Machine-learning estimates, not calculations

| Crystal | Method | Remark | Result |
|---|---|---|---|
| CoAl(110) on top of Si2N2O(010) | estimated r2SCAN+rVV10 | this method failed its lab check | separation work 2.14 J/m2 |
| Be(0001) on TaN(10−10) (tungsten carbide structure) | estimated r2SCAN+rVV10 | this method has passed no lab check, and failed one on pairs that react | separation work 1.91 J/m2 |
| P6/mmm ThIr5(11-21) on Pnma Mg2SiO4(010) | estimated r2SCAN+rVV10 | this method failed a lab check: work of separation | ideal work of separation (W_sep) 1.95 J/m2 |
| Sn(100)/YCo5(11-21) | estimated r2SCAN+rVV10 | - | ideal work of separation (W_sep) 2.86 J/m2 |
| Ce(001) on top of ScB2(10−11) | estimated r2SCAN+rVV10 | this method has passed no lab check, and failed one on pairs that react | separation work 2.49 J/m2 |
| Pt2B(0001)/YNi2(111) | estimated r2SCAN+rVV10 | - | ideal work of separation (W_sep) 3.96 J/m2 |
| XeF2(101)/CaS(100) | estimated r2SCAN+rVV10 | - | ideal work of separation (W_sep) 0.59 J/m2 |
| HfMo2(100)/CaCN2(01-12) | estimated r2SCAN+rVV10 | this method failed a lab check: work of separation | ideal work of separation (W_sep) 1.52 J/m2 |
| ScB2(10-11)/GaF3(10-14) | estimated r2SCAN+rVV10 | this method failed a lab check: work of separation | ideal work of separation (W_sep) 2.32 J/m2 |
| Ir2P(110)/Ag2F(10-10) | estimated r2SCAN+rVV10 | - | ideal work of separation (W_sep) 1.91 J/m2 |
| ZrC(100)/hexagonal MoS2(0001) | estimated r2SCAN+rVV10 | this method failed a lab check: work of separation | ideal work of separation (W_sep) 0.58 J/m2 |
| Ca(111) on HfO2(101) (tetragonal zirconia structure) | estimated r2SCAN+rVV10 | this method failed a lab check: a work of adhesion's change between two substrates | separation work 1.06 J/m2 |
| β-W(100)/NaCl(100) | estimated r2SCAN+rVV10 | this method failed a lab check: work of separation | ideal work of separation (W_sep) 0.55 J/m2 |
| CuAu(101) on top of B-terminated AlB2(0001) | estimated r2SCAN+rVV10 | this method has passed no lab check, and failed one on pairs that react | separation work 2.35 J/m2 |
| P3121 IrGe4(10-11) on F-43m ZnSe(110) | estimated r2SCAN+rVV10 | this method failed a lab check: work of separation | ideal work of separation (W_sep) 0.55 J/m2 |
| Cmcm NiB(110) on R-3m KSmS2(10-14) | estimated r2SCAN+rVV10 | this method failed a lab check: work of separation | ideal work of separation (W_sep) 1.35 J/m2 |
| Zr(0001)/Hf5Si3(0001) | estimated r2SCAN+rVV10 | - | ideal work of separation (W_sep) 3.61 J/m2 |
| Pd7Se4(010)/Ti2InN(0001) | estimated r2SCAN+rVV10 | - | ideal work of separation (W_sep) 4.23 J/m2 |
| ScAlN2(010) [wurtzite (10-10)]/cubic C(111) | estimated r2SCAN+rVV10 | - | ideal work of separation (W_sep) 3.54 J/m2 |
| ZrN(100)/NiS(10-11) | estimated r2SCAN+rVV10 | - | ideal work of separation (W_sep) 2.06 J/m2 |
| hexagonal Co(0001)/Ta(100) | estimated r2SCAN+rVV10 | - | ideal work of separation (W_sep) 4.26 J/m2 |
| YP(100)/TbHg(100) | estimated r2SCAN+rVV10 | - | ideal work of separation (W_sep) 1.87 J/m2 |
| NdZn(111)/PbSe(111) | estimated r2SCAN+rVV10 | this method failed a lab check: work of separation | ideal work of separation (W_sep) 2.02 J/m2 |
| BaCO3(101)/cubic ZnS(100) | estimated r2SCAN+rVV10 | - | ideal work of separation (W_sep) 0.75 J/m2 |
| Na4OI2(001)/TaON(100) | estimated r2SCAN+rVV10 | - | ideal work of separation (W_sep) 0.33 J/m2 |
| PbS(100)/MgF2(110) | estimated r2SCAN+rVV10 | - | ideal work of separation (W_sep) 0.39 J/m2 |
| PdSe2(001)/AlNbO4(001) | estimated r2SCAN+rVV10 | - | ideal work of separation (W_sep) 0.32 J/m2 |
| ScB12(100)/triclinic HfZrO4(001) [baddeleyite (001)] | estimated r2SCAN+rVV10 | this method failed a lab check: work of separation | ideal work of separation (W_sep) 2.6 J/m2 |
| LiBr(100)/Cu2CdSiTe4(103) | estimated r2SCAN+rVV10 | - | ideal work of separation (W_sep) 0.21 J/m2 |
| ZrSe2(0001)/Ar(110) | estimated r2SCAN+rVV10 | - | ideal work of separation (W_sep) 0.13 J/m2 |
| AgYTe2(001)/KCl(100) | estimated r2SCAN+rVV10 | - | ideal work of separation (W_sep) 0.24 J/m2 |
| Pd(001) on MgTiO3(10−14) (ilmenite structure) | estimated r2SCAN+rVV10 | this method failed a lab check: a work of adhesion's change between two substrates | separation work 1.12 J/m2 |